Approximate values from a learned model for materials that may not exist

crystal; space group; system; method; remark; result
NbAgRuW; No. 147; (101̄0) surface plane; ML-r²SCAN; -; electron work function 4.2 eV
Si0.25Ge0.75/InP on GaAs(110); -; -; ML-HSE06 + SOC; this method failed a lab check; valence band offset ΔE_v (positive if lower in InP) 0.6 eV
GeSb₂Se₆; No. 162; -; ML-r2SCAN+rVV10; -; elastic shear modulus 19 GPa
C15 MgCu₂(111)/hexagonal InGaO₃(0001) interface; -; -; ML-r2SCAN+rVV10; this method failed a lab check; interfacial work of separation 2.5 J m-2
ScGa3AgAuO8; P-1; Ag on Sc's site; ML-r2SCAN with HSE06 band edges; further charges may be stable; E(-1/0) - E_VBM 1.2 eV
I₂Pb₄O₂; No. 2; -; ML-r2SCAN+rVV10; -; electron effective mass 0.4 mₑ
Sc5B4H2NO; R-3m; (10-17) surface; ML-r²SCAN; -; surface energy 1.8 J m-2
Mo₄BP₃; No. 194; neutral missing B atom, B-rich growth conditions; ML-r²SCAN; -; formation energy 1.2 eV
C₄H₃CuI₂N₂; No. 49; -; ML-r²SCAN; -; ε_∞ (r2SCAN) 4.3
Fr₄MnCl₆; No. 167; -; ML-r2SCAN+U+rVV10; without LO-TO splitting; top zone-centre optical mode 220 cm^-1
Li₂HgI₄; No. 10; (011) surface plane; ML-r2SCAN+rVV10; -; surface energy 0.2 J m-2
Sc₄As₂S₃; No. 8; (010) surface plane; ML-r2SCAN+rVV10; -; surface energy 0.9 J m-2
Zr₂TaTi₄Al₁₀Zn; No. 6; -; ML-r²SCAN; -; Drude plasma energy ħΩ_p 2.9 eV
a-Zr₁₁Te₈₉; -; -; ML-r2SCAN+rVV10; a learned potential made the glass; modulus of elasticity 21 GPa
Ta3NbC4; Cmmm; -; ML-GGA-PBEsol; -; resistivity ρ at 300 K 17 μΩ cm
SrSc₈SnSb₄Se₅; No. 10; -; ML-r²SCAN; -; K_0 64 GPa
crystalline AgTi on amorphous ZrO2; -; -; ML-r²SCAN; "a learned potential made the glass; this method failed a lab check"; effective metal work function 3.7 eV
interface between ZrVSi and ZnO(0001̄); -; -; ML-r2SCAN with HSE06 band edges; this method failed a lab check; n-type Schottky barrier 0.2 eV
Pnnm CrB4(001) on P-1 Ca2V2O7(101); -; -; ML-r2SCAN+rVV10; this method failed a lab check; interfacial work of separation 1.4 J m-2
SrBe₇Si₈As₉N₇; No. 1; -; ML-r²SCAN; -; average linear thermal expansivity at room temperature 6 ppm/°C
Ge₇Sn with an a-Lu₂O₃ overlayer; -; -; ML-r2SCAN with hybrid band edges; "a learned potential made the glass; this method failed a lab check"; electron tunneling barrier 3.0 eV
Nb₂RhIrSn₄; No. 38; -; ML-r²SCAN; -; estimated energy gap 0.0 eV
VTe₂–single-layer SnS interface; -; -; ML-r2SCAN+rVV10 with HSE06 band edges; this method failed a lab check; n-type Schottky barrier 1.6 eV
SnGe₇Si₁₆S₄₈; No. 5; -; ML-r²SCAN; -; K_0 22 GPa